- BaZrSe2S (P4/mmm): ML-r2SCAN+rVV10 electron band mass 0.24 mₑ
- C₁₆H₁₆ (No. 118): ML-DFT-r2SCAN mh* 4 mₑ
- W (Im-3m), dilute Ru solute: ML-DFT-r2SCAN solution energy E_sol (elemental solute reference) 0.9 eV
- W₂Li₂O₇ (No. 62): ML-r2SCAN+rVV10 estimated band gap Eg 3.0 eV
- Fe₃BeSc₃S (No. 71), (011) face: ML-DFT-r2SCAN surface energy per unit area 1.5 J/m²
- Ga₂CaS₄ (No. 82), S-on-Ca antisite defect (S_Ca): ML-DFT-HSE06 (remark: further charges may be stable) (0/−1) CTL above the VBM 1.8 eV
- HfSrSe₃ (No. 62), (001) face, from the bulk band edges: ML-DFT-r2SCAN ionization potential (IP) 5.5 eV
- Al₃Si₇Pd₅Pt₄W₉ (No. 87): ML-DFT-r2SCAN plasma frequency ωp 2.3 eV
- chalcopyrite CuInTe₂(110) with a cubic InAs(110) overlayer: ML-r2SCAN+rVV10 with HSE06 band edges valence band offset (InAs relative to CuInTe₂) -0.2 eV
- hexagonal NbN(10-12)/hexagonal AlN(10-10): ML-r2SCAN+rVV10 (remark: this method failed a lab check) separation work 3.0 J/m²
- In₃IrCa₂ (No. 194): ML-DFT-HSE06 estimated band gap Eg 0.0 eV
- fluorite-type PrH₂(111)/SiC(111)B [F-43m]: ML-r2SCAN+rVV10 (remark: this method failed a lab check) separation work 3.0 J/m²
- Ga₂ZnSc₃ (No. 26): ML-DFT-r2SCAN formation energy -0.6 eV/atom
- Se₀.₆Si₀.₃Ge₀.₁ glass: ML-r2SCAN with HSE06's shift (remark: a learned potential made the glass; this method failed a lab check) estimated Eg (Tauc) 2.1 eV
- AlGaN₂(0001)/Pd₂As interface: ML-r2SCAN with HSE06 band edges (remark: this method failed a lab check) n-type SBH 1.8 eV
- Lu₂Ba₃O₅Te (No. 123), Cr-on-Te substitution (Cr_Te): an ML model of the study of a defect (r2SCAN, against HSE06's band edges) (remark: further charges may be stable) defect formation energy (DFE) with EF at the center of the band gap, under defect-favoring growth conditions 2.0 eV